Surrogate-model predictions

Si-I, Bi on Si's site next to interstitial Li / estimated HSE06 / neutral-state association energy 0.18 eV
α-quartz SiO2, F_i defect next to an interstitial Fe atom / surrogate HSE06 / complex binding energy for total charge -1 0.44 eV
monoclinic ZrO2 (space group P21/c), Se on the O sublattice with the Na-on-Zr substitution as its nearest neighbour / ML-estimated HSE06 / binding energy (positive if they attract) (Na_Zr(-1) + Se_O(+2) → Na_Zr–Se_O(+1)) 2.88 eV
3C-SiC, complex of an interstitial Cl atom and interstitial Ni at nearest-neighbour separation / ML-predicted HSE06 / pair binding energy (Cl_i(+1) + Ni_i(+1) → Cl_i–Ni_i(+2)) 0.01 eV